The numbers that follow are not calculations or measurements: all are machine-learned estimates of what the specified method would give. Some random noise has been added.

What does ML-r2SCAN give for the work of separation (relaxed separated slabs minus the joined interface, per unit area, with the impurity on its preferred side) of Ru(0001) bonded to β-YF3-type YF3(001) with 8.0 atoms/nm² of Cl in between (remark: not checked against measurements)? 0.25 J/m2.
In the case of a film of Cu(111) on shcherbinaite-type V2O5(001) with an amount of N equivalent to 0.43 ML at the interface (remark: not checked against measurements), the relaxed separation work from ML-r2SCAN is 0.2 J/m².
The entry for the CoAl(110)/ZrO2(-111) (baddeleyite structure) stack with O at an areal density of 10.5 nm^-2 between the layers (remark: not checked against measurements) records the ML-r2SCAN separation energy per unit area (after relaxation, impurity kept on the side that minimizes the energy) as 0.9 J/m².
Note that the ML-r2SCAN impurity-modified work of separation for the Ir(111)/fluorite-type SrF2(110) interface with Ti at an areal density of 3.2 nm^-2 (remark: not checked against measurements) is 1.6 J/m2.
Going by ML-r2SCAN, the relaxed work of separation for the Sb(0001)/β-gallia-type Al2O3(100) interface with 6.1e14 C atoms per square centimetre (remark: not checked against measurements) should be 0.02 J/m2.
With the ML-r2SCAN+rVV10 functional, the interfacial work of separation (both surfaces relaxed, impurity retained by the one that binds it more strongly) for Cu(001) on VN(110) (rock salt structure) with 1.1e15 S atoms per square centimetre where the two meet (remark: this method has passed no lab check, and failed one on pairs that react) works out to about 2.1 J/m2.
Note on CuAu(101) on SnO2(101) (rutile structure) with 12.5 atoms of C per square nanometre trapped beneath the film (remark: not checked against measurements): relaxed work of separation (cost per unit area of detaching the film, with the impurity on the more favourable face) with ML-r2SCAN is about 0.2 J/m².
In ML-r2SCAN+rVV10, the work of adhesion (energy per area to part the interface into relaxed surfaces, leaving the impurity where the energy is lower) associated with the Cr(110)/α-cristobalite-type SiO2(101) interface after the addition of 7.3e14 atoms/cm² of S (remark: this method failed a lab check: a work of adhesion's change between two substrates) is 0.33 J/m².
The ML-r2SCAN value of the relaxed adhesion energy (work per area to split the interface, minimized over which surface keeps the impurity) for the Co(0001)/N-ended MoN(11-20) (δ-MoN structure) boundary decorated with 3.6 atoms of Cr per square nanometre (remark: not checked against measurements) is 3.0 J/m2.
Within ML-r2SCAN+rVV10, the work of separation after relaxation for TiAl(101) on Al-ended V2AlC(0001) (211 MAX structure) with 4.0 B atoms per square nanometre trapped beneath the film (remark: this method has passed no lab check, and failed one on pairs that react) comes to 3.2 J/m².
Question: For the interface between RuAl(110) and LaScO3(001) (orthorhombic perovskite structure) containing 9.7e14 F atoms per square centimetre (remark: this method failed a lab check: a work of adhesion's change between two substrates), what is the relaxed separation work in ML-r2SCAN+rVV10? Answer: 1.6 J/m².
The predicted work of separation (relaxed, with the impurity staying on whichever surface gives the lower energy) for the Ta(110)/AlF3(10-10) (rhombohedral trifluoride structure) stack with an amount of H equivalent to 0.38 ML between the layers (remark: not checked against measurements), using ML-r2SCAN, is 0.7 J/m².
ML-r2SCAN+rVV10 separation energy per unit area (after relaxation, impurity kept on the side that minimizes the energy) for a layer of Cu(111) on a substrate of WO3(010) (monoclinic tungsten trioxide structure) with F at a coverage of 1/2 ML sandwiched between them (remark: this method failed a lab check: a work of adhesion's change between two substrates): about 0.9 J/m2.
Density functional theory with ML-r2SCAN+rVV10 puts the work of separation (relaxed separated slabs minus the joined interface, per unit area, with the impurity on its preferred side) for the AgMg(110)/fluorite-type CoSi2(111) stack with 8.2 atoms/nm² of Mg between the layers (remark: this method has passed no lab check, and failed one on pairs that react) at about 1.9 J/m2.
